# Estimates from a network trained on simulations for known or invented materials

We ran ML-r2SCAN meta-GGA on a ZrSi$_{2}$ contact to BAs(001) and found that its interface energy per unit area is 0.53 J m⁻². We ran ML-r2SCAN+rVV10 on Se$_{58}$Te$_{31}$Ti$_{11}$ glass (remark: a learned potential made the glass) and found that its energy of formation is -0.16 eV per atom. We ran ML-GW (G0W0@r2SCAN) on the strontium scandium fluoride SrScF$_{5}$ (space group Pbcm) and found that its predicted energy gap is 11.21 eV. We ran ML-r2SCAN+rVV10 with HSE06 band edges on the WSi$_{2}$(110)/1L-PtS$_{2}$ contact (remark: this method failed a lab check) and found that its Schottky barrier height for electrons is 1.09 eV. We ran ML-r2SCAN with HSE06 band edges on S on F's site in KMgF3 (space group Pm-3m) (remark: further charges may be stable) and found that its trap level E$_{t}$ − E$_{v}$ (0/-) is 5.40 eV. When Te$_{69}$Ge$_{12}$As$_{12}$Sb$_{7}$ glass is calculated with ML-r2SCAN meta-GGA (remark: a learned potential made the glass), the low-frequency dielectric constant is 30.4. We ran ML-r2SCAN+rVV10 with HSE06 band edges on beryllium incorporated on the boron sublattice (Be$_{B}$) in B$_{2}$O$_{2}$S (space group I4$_{1}$/amd) (remark: further charges may be stable) and found that its trap level E$_{t}$ − E$_{v}$ (0/-) is 1.27 eV. We ran ML-r2SCAN+rVV10 with HSE06 band edges on Ni(001) in contact with wolframite-type InTaO$_{4}$(010) and found that its Schottky barrier height for electrons is 1.78 eV. When the bismuth gallium sulfide BiGaS$_{3}$ (space group Imm2) is calculated with ML-HSEsol, the ε$_{s}$ is 23.8. When Sr$_{3}$Au$_{2}$Sn$_{4}$ intermetallic (space group C2/m) is calculated with ML-r2SCAN meta-GGA, the electrical resistivity at 300 K is 58 μΩ cm. When MgSc$_{2}$Te$_{2}$Se$_{2}$ (space group P1) is calculated with ML-r2SCAN+rVV10 (remark: without LO-TO splitting), the highest phonon wavenumber at q = 0 (without LO–TO splitting) is 291 cm^-1. When erbium incorporated on the magnesium sublattice (Er$_{Mg}$) in antifluorite Mg$_{2}$C is calculated with ML-HSE06 hybrid DFT (remark: further charges may be stable; 4f levels left out), the trap level E$_{t}$ − E$_{v}$ (+/0) is 1.35 eV. When Cr on Mg's site in CaMgGe (space group Pnma) is calculated with ML-HSE06 hybrid DFT (remark: further charges may be stable), the trap level E$_{t}$ − E$_{v}$ (+/0) is 0.01 eV. We ran an ML model of the study of a defect (r2SCAN+rVV10, against HSE06's band edges) on interstitial H in CuHgBe2GaTe5 (space group C2221) (remark: further charges may be stable) and found that its mid-gap defect formation energy in the most favourable chemical-potential limit is 1.64 eV. We ran ML-r2SCAN meta-GGA on Ag with F in solid solution (600 K) and found that its grain-boundary segregation free energy ΔG$_{seg}$ is -0.61 eV. We ran ML-r2SCAN meta-GGA on amorphous SiO2/HfO2 with an oxide layer of 75% Ho and 25% Ta (remark: a learned potential made the glass; this method failed a lab check; the HfO2 is largely crystalline) and found that its ΔV$_{T}$ is -0.235 V.